Rough figures, taken from calculations and perturbed at random.

Note on the Cl–La complex (Cl_O–La_Al) in alpha-Al₂O₃: binding energy (positive if they attract) (between neutral defects) with approximate HSE is about 1.03 eV.
Modelling the O–P complex (O_C–P_C) in 4H-SiC with approximate HSE, one finds that the binding energy (positive if they attract) (between neutral defects) is about 1.07 eV.
Next is the Be–Ge complex (Be_Ga–Ge_Ga) in β-Ga₂O₃ (C2/m), where approximate HSE puts the binding energy (positive if they attract) (between neutral defects) at about 3.19 eV.
Approximate HSE predicts the binding energy (positive if they attract) (between neutral defects) for the B–O complex (B_C–O_C) in cubic diamond (C) to be about 4.75 eV.
Going by approximate HSE, the binding energy (positive if they attract) (between neutral defects) for Hf on Al's site next to Zn on Al's site in wurtzite AlN (P63mc) should be 4.49 eV.
For a system consisting of the vacancy–H complex (V_Hf–Hᵢ) in m-HfO₂ (remark: the host may rearrange around v_Hf–H_i(0); the host may rearrange around v_Hf(0)), the approximate HSE binding energy (positive if they attract) (between neutral defects) is 5.4 eV.
For the Ti–Zn complex (Ti_Al–Zn_Al) in w-AlN, we find the approximate HSE binding energy (positive if they attract) (between neutral defects) to be 3.0 eV.
For the binding energy (positive if they attract) (between neutral defects) of B on Be's site next to interstitial H in wurtzite BeO (P63mc), approximate HSE yields about 4.57 eV.
Within the approximate HSE approximation, the binding energy (positive if they attract) (between neutral defects) for the As–vacancy complex (As_Si–V_C) in 4H-SiC takes the value 2.5 eV.
Approximate HSE predicts the binding energy (positive if they attract) (between neutral defects) for the Sn–Ti complex (Sn_Ga–Ti_Ga) in monoclinic Ga₂O₃ to be -0.2 eV.
The predicted binding energy (positive if they attract) (between neutral defects) for the B–N complex (B_Ga–N_As) in ZB GaAs, using approximate HSE, is -0.25 eV.
Result for the Ba–In complex (Ba_Hf–In_Hf) in baddeleyite-type HfO₂ (remark: the host may rearrange around Ba_Hf–In_Hf(0); the host may rearrange around Ba_Hf(0)), approximate HSE level, binding energy (positive if they attract) (between neutral defects): 1.00 eV.
The binding energy (positive if they attract) (between neutral defects) obtained with approximate HSE for the Te–H complex (Te_As–Hᵢ) in zinc-blende AlAs (F-43m) is 2.02 eV.
Turning to the Al–H complex (Al_Zn–Hᵢ) in sphalerite ZnTe, the approximate HSE binding energy (positive if they attract) (between neutral defects) amounts to about 2.6 eV.
